Machine-learning estimates, not calculations

We ran surrogate HSE06 on a nearest-neighbor pair of Hf in place of one Zr atom and Ba at a Zr site in monoclinic ZrO2 and found that its binding energy (positive if they attract) (Ba_Zr(0) + Hf_Zr(0) → Ba_Zr–Hf_Zr(0)) is 0.04 eV.
We ran ML-HSE06 on the -2 state of C-site Fe with an adjacent C vacancy in 3C-SiC and found that its diffusion barrier is 4.51 eV.
When Ga substituting for Al paired with a Zn atom occupying an Al site in θ-Al2O3 is calculated with surrogate HSE06, the fixed-charge binding energy (q = 0) is -0.01 eV.
When S occupying one O site and Nb at a site normally held by Ga on neighbouring sites in beta-Ga2O3 (space group C2/m) is calculated with estimated HSE06 (remark: shallow levels aren't counted), the E_C − ε(+1/0) is 0.73 eV.
We ran surrogate HSE06 on Y replacing a Hf atom beside Cd substituting for Hf in monoclinic HfO2 (remark: shallow levels aren't counted) and found that its distance of the +1/0 level below the conduction band is 5.4 eV.